# Predictions of a model fitted to DFT for real and hypothetical materials

ML-r²SCAN+rVV10 run on Zn(0001) on Ca-ended CaZrO3(010) (orthorhombic perovskite structure) (remark: this method failed a lab check) finished: interfacial cleavage energy = 0.8 J/m2
ML-r²SCAN+rVV10 run on film of osmium(0001) on olivine-type beryllium aluminate (101) (remark: this method failed a lab check) finished: interfacial cleavage energy = 1.4 J/m2
ML-r²SCAN+rVV10 run on film of iridium(111) on wurtzite-type gallium nitride (11−20) (remark: this method failed a lab check) finished: interfacial cleavage energy = 2.3 J/m2
ML-r²SCAN+rVV10 run on film of aluminum(111) on ThH2-type diplatinum silicide (100) (remark: this method failed a lab check) finished: interfacial cleavage energy = 3.0 J/m2
ML-r²SCAN+rVV10 run on Rh(111) on Nb2C(0001) (anti-CdI2 structure) (remark: this method failed a lab check) finished: interfacial cleavage energy = 6.1 J/m2
ML-r²SCAN+rVV10 run on film of CuAu(101) on CrB-type vanadium monoboride (111) (remark: this method failed a lab check) finished: interfacial cleavage energy = 3.2 J/m2
ML-r²SCAN+rVV10 run on Ir(111) on ZnWO4(010) (wolframite structure) (remark: this method failed a lab check) finished: interfacial cleavage energy = 1.0 J/m2
ML-r²SCAN+rVV10 run on film of aluminum(111) on ilmenite-type magnesium titanate (10−14) (remark: this method failed a lab check) finished: interfacial cleavage energy = 1.0 J/m2
ML-r²SCAN+rVV10 run on Fe(110) on BaO(001) (rock salt structure) (remark: this method failed a lab check) finished: interfacial cleavage energy = 1.1 J/m2
ML-r²SCAN+rVV10 run on film of gold(111) on zircon-type yttrium phosphate (100) (remark: this method failed a lab check) finished: interfacial cleavage energy = 0.6 J/m2
ML-r²SCAN+rVV10 run on Ag(111) on RuO2(100) (rutile structure) (remark: this method failed a lab check) finished: interfacial cleavage energy = 1.2 J/m2
ML-r²SCAN+rVV10 run on film of magnesium(0001) on N-terminated tantalum nitride (0001) (tungsten carbide type) (remark: this method failed a lab check) finished: interfacial cleavage energy = 3.9 J/m2
ML-r²SCAN+rVV10 run on film of antimony(0001) on thortveitite-type yttrium disilicate (110) (remark: this method failed a lab check) finished: interfacial cleavage energy = 0.3 J/m2
ML-r²SCAN+rVV10 run on film of lead(001) on C49-type zirconium disilicide (001) (remark: this method failed a lab check) finished: interfacial cleavage energy = 1.1 J/m2
ML-r²SCAN+rVV10 run on Mo(110) on MoSi2(001) (molybdenum disilicide structure) (remark: this method failed a lab check) finished: interfacial cleavage energy = 4.7 J/m2
ML-r²SCAN+rVV10 run on film of titanium aluminide (101) on rutile-type ruthenium dioxide (110) (remark: this method failed a lab check) finished: interfacial cleavage energy = 4.8 J/m2